Estimates for ideal, clean interfaces

Compound; Method; Remark; Result
vanadium carbide (110)–strontium(001) interface; estimated r2SCAN+rVV10; this method has passed no lab check, and failed one on pairs that react; reversible work per unit area to separate the interface into two free surfaces 2.46 J/m²
Pbcn Rh2S3(100) on Pa-3 ZnSe2(100); estimated r2SCAN+rVV10; -; work per unit area to separate the interface into two free surfaces 1.07 J/m²
cubic LaPb3(100) on a tetragonal calcium molybdate (101) substrate; estimated r2SCAN+rVV10; this method failed a lab check: work of separation; work per unit area to separate the interface into two free surfaces 0.95 J/m²
tetragonal niobium phosphide (001) on a tetragonal TiAlN2(110) [rock salt (100)] substrate; estimated r2SCAN+rVV10; -; work per unit area to separate the interface into two free surfaces 2.55 J/m²
cubic LiZn(110) on a cubic tantalum carbide (100) substrate; estimated r2SCAN+rVV10; -; work per unit area to separate the interface into two free surfaces 1.72 J/m²
hexagonal magnesium diboride (10-11) on a cubic ScRh3(110) substrate; estimated r2SCAN+rVV10; -; work per unit area to separate the interface into two free surfaces 3.88 J/m²
P6/mmm YGa2(0001) on P212121 BaGeO3(001); estimated r2SCAN+rVV10; this method failed a lab check: work of separation; work per unit area to separate the interface into two free surfaces 1.06 J/m²
cubic ThRh3(111) on a cubic HoHg(111) substrate; estimated r2SCAN+rVV10; -; work per unit area to separate the interface into two free surfaces 3.17 J/m²
rhombohedral LiPb(01-12) on a tetragonal praseodymium oxytelluride (103) substrate; estimated r2SCAN+rVV10; this method failed a lab check: work of separation; work per unit area to separate the interface into two free surfaces 0.74 J/m²
tetragonal SrGa4(101) on a tetragonal Zr3Te(101) substrate; estimated r2SCAN+rVV10; -; work per unit area to separate the interface into two free surfaces 2.53 J/m²
I4/mmm TaNi2(112) on I4/mmm MoSi2(001); estimated r2SCAN+rVV10; -; work per unit area to separate the interface into two free surfaces 4.97 J/m²
Fm-3m Ir2P(110) on Cc Ga2Se3(010); estimated r2SCAN+rVV10; this method failed a lab check: work of separation; work per unit area to separate the interface into two free surfaces 1.6 J/m²
R-3m LiPb(10-11) on I-4 ZnAl2Se4(001); estimated r2SCAN+rVV10; this method failed a lab check: work of separation; work per unit area to separate the interface into two free surfaces 1.32 J/m²
cubic ScNi2(110) on a cubic niobium(100) substrate; estimated r2SCAN+rVV10; -; work per unit area to separate the interface into two free surfaces 4.64 J/m²
cubic lithium(110) on a cubic hafnium oxide (111) substrate; estimated r2SCAN+rVV10; this method failed a lab check: work of separation; work per unit area to separate the interface into two free surfaces 1.22 J/m²
cubic TbHg(100) on a cubic beryllium selenide (110) substrate; estimated r2SCAN+rVV10; this method failed a lab check: work of separation; work per unit area to separate the interface into two free surfaces 1.56 J/m²
cubic ThRh3(110) on an orthorhombic strontium zirconate (001) substrate; estimated r2SCAN+rVV10; this method failed a lab check: work of separation; work per unit area to separate the interface into two free surfaces 2.26 J/m²
hexagonal SrPd5(11-21) on an orthorhombic zirconia(110) substrate; estimated r2SCAN+rVV10; this method failed a lab check: work of separation; work per unit area to separate the interface into two free surfaces 1.58 J/m²
cubic NdHg(111) on a tetragonal dititanium nitride (210) substrate; estimated r2SCAN+rVV10; -; work per unit area to separate the interface into two free surfaces 2.52 J/m²
P42/nmc ZrO2(100) on Fm-3m CaS(100); estimated r2SCAN+rVV10; -; work per unit area to separate the interface into two free surfaces 0.75 J/m²
layered boron nitride-structured boron nitride (0001)–platinum(001) interface; estimated r2SCAN+rVV10; this method failed its lab check; reversible work per unit area to separate the interface into two free surfaces 0.49 J/m²
cubic PrCd(111) on a tetragonal bismuth oxybromide (001) substrate; estimated r2SCAN+rVV10; this method failed a lab check: work of separation; work per unit area to separate the interface into two free surfaces 1.11 J/m²
tetragonal magnesium germanium arsenide (100) on an orthorhombic magnesium orthosilicate (101) substrate; estimated r2SCAN+rVV10; -; work per unit area to separate the interface into two free surfaces 1.59 J/m²
hexagonal magnesium(0001) on a cubic sodium selenide (111) substrate; estimated r2SCAN+rVV10; this method failed a lab check: work of separation; work per unit area to separate the interface into two free surfaces 0.29 J/m²
rutile-structured silica(110)–cobalt aluminide (110) interface; estimated r2SCAN+rVV10; this method failed a lab check: a work of adhesion's change between two substrates; reversible work per unit area to separate the interface into two free surfaces 1.13 J/m²
cubic molybdenum(111) on a trigonal Ti3O(0001) substrate; estimated r2SCAN+rVV10; -; work per unit area to separate the interface into two free surfaces 4.67 J/m²
rhombohedral nickel carbide (01-12) on a tungsten(110) [Im-3m] substrate; estimated r2SCAN+rVV10; -; work per unit area to separate the interface into two free surfaces 5.23 J/m²
orthorhombic nickel diantimonide (010) on a cubic aluminum(111) substrate; estimated r2SCAN+rVV10; -; work per unit area to separate the interface into two free surfaces 1.15 J/m²
trigonal ditantalum nitride (0001) on a cubic dititanium carbide (111) substrate; estimated r2SCAN+rVV10; -; work per unit area to separate the interface into two free surfaces 6.59 J/m²
hexagonal strontium(0001) on an orthorhombic Ag3Sn(001) substrate; estimated r2SCAN+rVV10; -; work per unit area to separate the interface into two free surfaces 1.61 J/m²
iridium oxide (101)–aluminum(001) interface; estimated r2SCAN+rVV10; this method has passed no lab check, and failed one on pairs that react; reversible work per unit area to separate the interface into two free surfaces 4.76 J/m²
orthorhombic magnesium dititanate (001) on a cubic zinc telluride (110) substrate; estimated r2SCAN+rVV10; -; work per unit area to separate the interface into two free surfaces 0.42 J/m²